Surrogate-model predictions

Ge-I, complex of a single Ga atom replacing Ge and the Na_Ge substitutional defect at nearest-neighbour separation
functional: surrogate HSE06
complex binding energy for total charge +1: 0.86 eV

cubic diamond (C), P on C's site next to interstitial N
functional: ML-HSE06
equilibrium binding energy at mid-gap: 1.16 eV

zircon-type HfSiO4, K substituting for Hf next to Sr on the Si sublattice
functional: estimated HSE06
fixed-charge binding energy for K_Hf(-3) + Sr_Si(0) → K_Hf–Sr_Si(-3): 1.34 eV

SiGe, ordered as zinc blende (the real alloy is random), P on Si's site next to interstitial Si
functional: ML-predicted HSE06
binding energy in the neutral charge state: 0.62 eV